Estimates, from a fitted model

For each compound: ML-estimated mean atomic volume [Å³]; ML-estimated characteristic Debye temperature [K]; ML-estimated compression modulus [GPa]; ML-estimated linear thermal expansion coefficient [10⁻⁶/K]; ML-estimated maximum zone-centre phonon frequency [cm-1]
SrHgGeS$_4$ is 24.6 220 41 13.5 420
MnAs$_2$O$_4$ is 14.86 300 44 10.9 810
BaYb$_6$Eu$_6$H$_2$C$_3$O$_{26}$ is 12.70 370 120 9.2 1300
FeCuAsO5 is 11.69 420 90 7.5 930
Rb3TiH3O4 is 15.85 250 29 24.2 2300
LuAl is 22.3 260 75 14.3 310
GdH$_5$C$_4$WN$_2$O$_7$ is 11.83 290 31 16.6 2800
SrNbSe2 is 23.3 270 70 13.0 230
iron tin fluoride Fe$_3$Sn$_2$F$_{13}$ is 13.87 310 29 20.5 610
K3Fe2Sn4 is 29.7 190 26 27.0 260
HoTa$_3$B$_4$N$_{12}$ is 11.79 450 150 4.3 1700
sodium scandium bromide NaScBr$_4$ is 30.9 160 15 26.6 270
CsLi3Er2Te5 is 30.9 180 26 21.4 280
CsH$_6$C$_2$PbBr$_3$ (#62) is 19.16 130 11 31.9 2700
Cu-Nd-Bi compound Cu$_3$NdBi$_2$ is 20.6 210 75 16.5 190
NaKAs$_2$S$_4$ is 25.5 210 18 28.9 400
Rb$_2$YSi$_4$O$_{10}$F is 15.28 440 61 12.0 1100
Mn$_{0.69}$Zn$_{0.31}$SiN$_2$ is 10.83 700 190 5.1 980
Y$_2$Hf$_2$Ge$_2$TeO$_{10}$ is 13.96 400 130 6.6 840
Rb$_3$CoI$_4$PO$_3$ is 31.4 140 16 26.9 860
CuO$_4$Se$_4$Te$_2$ is 19.33 210 28 15.3 600
Sr$_3$Bi$_2$B$_4$O$_{12}$ is 13.18 350 73 17.5 1300
ZrCoB (Cmcm) is 12.27 540 190 7.8 570
MnSnC$_5$Br$_3$O$_5$ is 22.0 170 12 18.5 1800
Fe0.97Cu0.03Si is 11.22 680 180 11.9 450
YMg$_9$B$_3$Cl$_{12}$O$_{15}$ is 17.80 330 37 16.8 1400
ZnC$_2$(ON)$_2$ is 12.79 330 33 14.5 2100
BH$_5$Mn$_5$BrNO$_2$ is 11.93 360 57 14.9 2100
Er-Zn-Ga compound ErZnGa is 19.60 330 80 14.0 220
Sc3GaN (Pm-3m) is 16.67 540 120 8.8 510
potassium lithium indium oxide K$_3$Li$_4$In$_7$O$_{14}$ is 12.47 430 100 14.8 560
thallium calcium fluoride TlCaF$_3$ is 17.35 260 49 20.7 400